README: all listed values are machine-learned estimates of what the stated method would give and should not be cited as calculations or measurements. Some random noise has been added.

With estimated r2SCAN, the segregation energy (final minus initial energy as the dopant leaves the semiconductor interior for the best interface site) for an interface between Ti and SiGe(100) containing an extra nitrogen atom between lattice sites (remark: an idealized interface) is -2.1 eV.
Within the estimated r2SCAN approximation, the segregation energy per dopant atom for the Ga (α-gallium)/Si(110) heterointerface hosting ruthenium at an interstitial site (remark: an idealized interface) takes the value about -2.4 eV.
The estimated r2SCAN result for the interfacial segregation energy (energy at the preferred interface site, taking the semiconductor interior as zero) of a single platinum interstitial at the boundary between Si(100) and a film of a-Al0.6Ti0.4O1.7 (remark: an idealized interface; a learned potential made the glass) is about -0.91 eV.
Estimated r2SCAN puts the segregation energy (negative when the best interface site is more stable than a site inside the semiconductor) for an interface between In and Si(111) containing one titanium atom in an interstitial position (remark: an idealized interface) at about -0.4 eV.
In this work, the segregation energy per dopant atom for the Cu_i defect at the Si(110) face beneath a layer of Re (remark: an idealized interface) at the estimated r2SCAN level is about -1.49 eV.
The estimated r2SCAN data give the interfacial segregation energy for one ruthenium atom in an interstitial position at the interface of TaC on Ge(110) (remark: an idealized interface) as about -2.5 eV.
Based on estimated r2SCAN, the segregation energy (negative when the best interface site is more stable than a site inside the semiconductor) for magnesium on a host lattice site sitting between the TaGe2 film and the Ge(110) surface (remark: an idealized interface) is estimated at -1.9 eV.
